Estimates for ideal, clean interfaces

Task: estimate the ML-r2SCAN+rVV10 result for hexagonal Pt₂B(0001) deposited on orthorhombic BaAg₂(121).
Answer: interface separation energy 2.39 J/m^2

Task: estimate the ML-r2SCAN+rVV10 result for cubic SnF₃(111) deposited on rhombohedral Ba₂BiSbO₆(0001).
Answer: interface separation energy 1.3 J/m^2

Task: estimate the ML-r2SCAN+rVV10 result for W(100) (Im-3m) deposited on cubic BaZrO₃(100) (remark: this method failed a lab check: work of separation).
Answer: interface separation energy 2.38 J/m^2

Q: What does ML-r2SCAN+rVV10 give for tetragonal ZnGeP₂(101) deposited on orthorhombic TlI(010)?
A: The interface separation energy is 0.35 J/m^2.

Q: What does ML-r2SCAN+rVV10 give for P-6m2 NbN(10-10) on P63/mcm Ti5Si3(10-10)?
A: The interface separation energy is 4.13 J/m^2.

Q: What does ML-r2SCAN+rVV10 give for hexagonal YCu₅(0001) deposited on cubic SrPd₂(111)?
A: The interface separation energy is 2.35 J/m^2.

Task: estimate the ML-r2SCAN+rVV10 result for hexagonal Hf₅Ge₃(10-11) deposited on trigonal PtSe₂(0001).
Answer: interface separation energy 2.13 J/m^2

Q: What does ML-r2SCAN+rVV10 give for rhombohedral RbDyO₂(0001) deposited on cubic AgBr(100)?
A: The interface separation energy is 0.4 J/m^2.

Task: estimate the ML-r2SCAN+rVV10 result for hexagonal La(0001) deposited on hexagonal K₃P(0001) (remark: this method failed a lab check: work of separation).
Answer: interface separation energy 0.56 J/m^2

Task: estimate the ML-r2SCAN+rVV10 result for tetragonal Ti₂N(210) deposited on cubic Yb(110).
Answer: interface separation energy 1.7 J/m^2

Task: estimate the ML-r2SCAN+rVV10 result for rhombohedral PtCoO₂(0001) deposited on TiO₂(101) (I4₁/amd) (remark: this method failed a lab check: work of separation).
Answer: interface separation energy 2.43 J/m^2

Task: estimate the ML-r2SCAN+rVV10 result for FeB-structured TiSi(210) with a Ca(001) overlayer (remark: this method has passed no lab check, and failed one on pairs that react).
Answer: work of interfacial separation per unit area 1.78 J/m^2

Task: estimate the ML-r2SCAN+rVV10 result for cubic K(100) deposited on cubic Ti₃AlN(110).
Answer: interface separation energy 0.75 J/m^2

Q: What does ML-r2SCAN+rVV10 give for cubic LaBi(100) deposited on cubic ZrW₂(100)?
A: The interface separation energy is 2.14 J/m^2.

Q: What does ML-r2SCAN+rVV10 give for orthorhombic FeAl₆(100) deposited on tetragonal CoPt(100)?
A: The interface separation energy is 4.36 J/m^2.

Task: estimate the ML-r2SCAN+rVV10 result for orthorhombic Ti₂Se(100) deposited on tetragonal NbIr(100).
Answer: interface separation energy 4.26 J/m^2

Task: estimate the ML-r2SCAN+rVV10 result for Be(0001) on LaAlO3(11−20) (rhombohedral perovskite structure) (remark: this method failed a lab check: a work of adhesion's change between two substrates).
Answer: work of interfacial separation per unit area 1.26 J/m^2

Task: estimate the ML-r2SCAN+rVV10 result for tetragonal Bi₂OS₂(001) deposited on cubic SnTe(100).
Answer: interface separation energy 0.36 J/m^2

Q: What does ML-r2SCAN+rVV10 give for tetragonal Hf₅Te₄(110) deposited on hexagonal TaB₂(0001)?
A: The interface separation energy is 2.19 J/m^2.

Q: What does ML-r2SCAN+rVV10 give for Cu3Au(111) on MgF2(101) (rutile structure) (remark: this method failed a lab check: a work of adhesion's change between two substrates)?
A: The work of interfacial separation per unit area is 0.63 J/m^2.

Q: What does ML-r2SCAN+rVV10 give for tetragonal MnGa(001) deposited on hexagonal CdBr₂(0001) [4H polytype] (remark: this method failed a lab check: work of separation)?
A: The interface separation energy is 0.53 J/m^2.

Task: estimate the ML-r2SCAN+rVV10 result for hexagonal VB₂(10-11) deposited on cubic SiGe(110) (remark: this method failed a lab check: work of separation).
Answer: interface separation energy 2.11 J/m^2

Q: What does ML-r2SCAN+rVV10 give for cubic Ba₃SnO(100) deposited on orthorhombic Y₃TaO₇(010) (remark: this method failed a lab check: work of separation)?
A: The interface separation energy is 1.36 J/m^2.

Q: What does ML-r2SCAN+rVV10 give for orthorhombic perovskite-structured NaTaO₃(010) with a Na(110) overlayer (remark: this method failed a lab check: a work of adhesion's change between two substrates)?
A: The work of interfacial separation per unit area is 0.72 J/m^2.